Sr0.5Ca0.5TiO3/KTaO3 on GdScO3(001)
functional: an ML model of a dielectric-dependent hybrid with spin–orbit coupling
remark: this method failed a lab check
barrier height for electrons going from Sr0.5Ca0.5TiO3 to KTaO3: -0.15 eV

β-AlGaO3/β-Al0.25In0.25Ga1.5O3 on β-Al1.25In0.5Ga0.25O3(001)
functional: an ML model of a dielectric-dependent hybrid with spin–orbit coupling
remark: this method failed a lab check
barrier height for electrons going from β-AlGaO3 to β-Al0.25In0.25Ga1.5O3: -0.86 eV

BaTi0.5Ge0.5O3/Ba0.5Pb0.5Hf0.5Ti0.5O3 on KNbO3(001)
functional: an ML model of a dielectric-dependent hybrid with spin–orbit coupling
remark: this method failed a lab check
barrier height for electrons going from BaTi0.5Ge0.5O3 to Ba0.5Pb0.5Hf0.5Ti0.5O3: -0.11 eV

KSb0.5Nb0.5O3/Ag0.5Na0.5TaO3 heterojunction grown on PbSnO3(001)
functional: an ML model of a dielectric-dependent hybrid with spin–orbit coupling
remark: this method failed a lab check
barrier height for electrons going from KNb0.5Sb0.5O3 to Na0.5Ag0.5TaO3: -0.08 eV

β-Ga0.75Al1.25O3/β-Al1.5In0.25Ga0.25O3 heterojunction grown on β-Al1.25In0.25Ga0.5O3(−201)
functional: an ML model of a dielectric-dependent hybrid with spin–orbit coupling
remark: this method failed a lab check
barrier height for electrons going from β-Al1.25Ga0.75O3 to β-Al1.5In0.25Ga0.25O3: -0.04 eV

BaTi0.25Hf0.75O3/Pb0.5Ca0.5SnO3 heterojunction grown on Sr0.5Pb0.5SnO3(001)
functional: an ML model of a dielectric-dependent hybrid with spin–orbit coupling
remark: this method failed a lab check
barrier height for electrons going from BaHf0.75Ti0.25O3 to Ca0.5Pb0.5SnO3: -0.43 eV

Na0.5K0.5NbO3/LaIn0.5Ga0.5O3 heterojunction grown on SrTiO3(001)
functional: an ML model of a dielectric-dependent hybrid with spin–orbit coupling
remark: this method failed a lab check
barrier height for electrons going from K0.5Na0.5NbO3 to LaGa0.5In0.5O3: 2.45 eV

Ba0.5Sr0.5Hf0.25Ge0.75O3/YLu0.5Sc0.5O3 heterojunction grown on SrTiO3(001)
functional: an ML model of a dielectric-dependent hybrid with spin–orbit coupling
remark: this method failed a lab check
barrier height for electrons going from Ba0.5Sr0.5Hf0.25Ge0.75O3 to YSc0.5Lu0.5O3: 3.04 eV

β-AlGaO3/β-Ga1.75In0.25O3 heterojunction grown on β-AlIn0.25Ga0.75O3(−201)
functional: an ML model of a dielectric-dependent hybrid with spin–orbit coupling
remark: this method failed a lab check
barrier height for electrons going from β-AlGaO3 to β-In0.25Ga1.75O3: -0.90 eV

Ca0.5Ba0.5HfO3/PbSn0.5Zr0.5O3 heterojunction grown on SrTiO3(001)
functional: an ML model of a dielectric-dependent hybrid with spin–orbit coupling
remark: this method failed a lab check
barrier height for electrons going from Ba0.5Ca0.5HfO3 to PbZr0.5Sn0.5O3: -1.80 eV

La0.5Bi0.5Al0.75In0.25O3/AgNbO3 heterojunction grown on KTa0.25Nb0.75O3(001)
functional: an ML model of a dielectric-dependent hybrid with spin–orbit coupling
remark: this method failed a lab check
barrier height for electrons going from La0.5Bi0.5Al0.75In0.25O3 to AgNbO3: -1.53 eV

β-Al0.75In0.5Ga0.75O3/β-In0.5Al1.5O3 heterojunction grown on β-Ga2O3(−201)
functional: an ML model of a dielectric-dependent hybrid with spin–orbit coupling
remark: this method failed a lab check
barrier height for electrons going from β-Al0.75In0.5Ga0.75O3 to β-Al1.5In0.5O3: 0.81 eV

β-Al1.25In0.25Ga0.5O3/β-Ga1.75Al0.25O3 heterojunction grown on β-In0.25Ga1.75O3(001)
functional: an ML model of a dielectric-dependent hybrid with spin–orbit coupling
remark: this method failed a lab check
barrier height for electrons going from β-Al1.25In0.25Ga0.5O3 to β-Al0.25Ga1.75O3: -0.49 eV

BaGe0.5Sn0.5O3/AgTaO3 heterojunction grown on SrTiO3(001)
functional: an ML model of a dielectric-dependent hybrid with spin–orbit coupling
remark: this method failed a lab check
barrier height for electrons going from BaSn0.5Ge0.5O3 to AgTaO3: 1.87 eV

β-Al0.5Ga1.5O3/β-Al1.25In0.25Ga0.5O3 on β-Al1.5Ga0.5O3(010)
functional: an ML model of a dielectric-dependent hybrid with spin–orbit coupling
remark: this method failed a lab check
barrier height for electrons going from β-Al0.5Ga1.5O3 to β-Al1.25In0.25Ga0.5O3: 0.21 eV

Pb0.5Ba0.5SnO3/YScO3 heterojunction grown on NaSbO3(001)
functional: an ML model of a dielectric-dependent hybrid with spin–orbit coupling
remark: this method failed a lab check
barrier height for electrons going from Ba0.5Pb0.5SnO3 to YScO3: 3.37 eV